formula & space group & functional & mean electron mass [electron masses] \\
\hline
triclinic (Br$_3$)(GaF$_6$) & P$\bar{1}$, #2 & ML-r2SCAN+rVV10 & 2.27 \\
monoclinic Be$_2$CoO$_4$ & P2, #3 & ML-r2SCAN+U & 7.0 \\
orthorhombic Na$_5$CoF$_8$ & Cmmm, #65 & ML-r2SCAN+U & 44 \\
NiSb3O6 & P42 & ML-r2SCAN+U & 2.30 \\
orthorhombic KPaH$_2$Br$_8$ & Pca2$_1$, #29 & ML-r2SCAN+U+rVV10 & 40 \\
monoclinic K$_2$Au$_2$PaTe$_4$ & C2/m, #12 & ML-r2SCAN+rVV10 & 5.3 \\
monoclinic KNaThF$_6$ & P2$_1$, #4 & ML-r²SCAN & 5.7 \\
rhombohedral Fe$_2$Co$_4$CuBiO$_{10}$ & R$\bar{3}$m, #166 & ML-r2SCAN+U & 3.2 \\